Estimates for ideal, clean interfaces

Compound	Method	Work per unit area to separate the interface into two free surfaces [J/m^2]
SnF4(001) (I4/mmm) on a Ge(110) (Fd-3m) substrate	surrogate r²SCAN+rVV10	0.76